Predictions of a model fitted to DFT for possibly hypothetical materials (not first-principles results):

Calculations on Ba3Zn8Au [R3m] with ML-r²SCAN yield a volume-specific absorption cross-section σ<sub>abs</sub>/V of a small sphere in H₂O (400–700 nm) of 16.0 μm²/μm³. With ML-r²SCAN, we obtain for CaY2GaN [P4/mmm] a volume-specific absorption cross-section σ<sub>abs</sub>/V of a small sphere in H₂O (400–700 nm) of 13.8 μm²/μm³.